Estimates for ideal, clean interfaces

crystal & theory & remark & ideal work of separation [J/m2] \\
\hline
PrPt₂(111) covered by Pt(111) & ML-r2SCAN+rVV10 & - & 4.3 \\
Be(10-11) covered by HfB₂(11-20) & ML-r2SCAN+rVV10 & - & 3.8 \\
Bi₂Te₂Se(0001) covered by GaS(0001) & ML-r2SCAN+rVV10 & - & 0.2 \\
PdSi(011) (MnP structure)/Ce(111) interface & ML-r2SCAN+rVV10 & this method has passed no lab check, and failed one on pairs that react & 3.2 \\
HfN(110) (rock salt structure)/Ti(0001) interface & ML-r2SCAN+rVV10 & this method has passed no lab check, and failed one on pairs that react & 4.6 \\
MgAg(100) covered by Zr₅Si₃(10-10) & ML-r2SCAN+rVV10 & - & 2.8 \\
Fm-3m PbTe(110) on I-43d Th3Sb4(110) & ML-r2SCAN+rVV10 & - & 0.9 \\
Pd₃Sn(110) covered by Pd(100) & ML-r2SCAN+rVV10 & - & 3.4 \\
Nb₂Se(001) covered by ZrGe₂(010) & ML-r2SCAN+rVV10 & - & 1.6 \\
ZrO₂(110) (polar orthorhombic hafnia structure)/NiAl(110) interface & ML-r2SCAN+rVV10 & this method failed a lab check: a work of adhesion's change between two substrates & 1.7 \\
Re(0001) on SiO2(001) (α-cristobalite structure) & ML-r2SCAN+rVV10 & this method failed a lab check: a work of adhesion's change between two substrates & 2.6 \\
Fm-3m ZrN(100) on P63/mmc MnSb(10-10) & ML-r2SCAN+rVV10 & - & 1 \\
MnO(100) covered by Ca₂PI(10-14) & ML-r2SCAN+rVV10 & - & 0.7 \\
TbMg(100) covered by CoB(210) & ML-r2SCAN+rVV10 & - & 3.6 \\
cubic CdSe(110) covered by YNiBi(100) & ML-r2SCAN+rVV10 & - & 1.1 \\
BeO(10-10) covered by LaBr₃(11-20) & ML-r2SCAN+rVV10 & - & 0.2 \\
R-3m LiPb(11-20) on P-3m1 TiSe2(0001) & ML-r2SCAN+rVV10 & - & 0.8 \\
Pt(111) covered by LaSb(100) & ML-r2SCAN+rVV10 & - & 2.8 \\
Pm-3m FeCo(110) on P21/c SrNb2O6(010) & ML-r2SCAN+rVV10 & this method failed a lab check: work of separation & 1.3 \\
Fm-3m Ir2P(110) on I-42d MgGeP2(110) & ML-r2SCAN+rVV10 & this method failed a lab check: work of separation & 2.7 \\
LaMg(111) covered by Mo₅Si₃(110) & ML-r2SCAN+rVV10 & - & 2.7 \\
YSb(100) covered by VH₂(111) & ML-r2SCAN+rVV10 & - & 1.2 \\
PtSn₂(110) covered by NbAu₂(10-10) & ML-r2SCAN+rVV10 & - & 2.9 \\
Cmcm ZrSi2(001) on P42/mnm RuO2(100) & ML-r2SCAN+rVV10 & - & 4.1 \\
Zr(10-10) covered by Nb₂AlC(10-10) & ML-r2SCAN+rVV10 & - & 3.1 \\
YB₂(10-11) covered by FeNi₃(111) & ML-r2SCAN+rVV10 & - & 3.1 \\
Ca₄Sb₂O(001) covered by Ni₂In₃(01-11) & ML-r2SCAN+rVV10 & this method failed a lab check: work of separation & 1 \\
InBi(001) covered by Pd(110) & ML-r2SCAN+rVV10 & - & 2.8 \\
TaS₂(0001) covered by Co₂FeGa(111) & ML-r2SCAN+rVV10 & - & 2.4 \\
ZnO(11−20) (wurtzite structure)/Ce(001) interface & ML-r2SCAN+rVV10 & this method failed a lab check: a work of adhesion's change between two substrates & 2.4 \\
Pt₂Si(101) covered by Pd(100) & ML-r2SCAN+rVV10 & - & 3.3 \\
YCuS₂(100) covered by La₂BiO₂(103) & ML-r2SCAN+rVV10 & this method failed a lab check: work of separation & 0.9 \\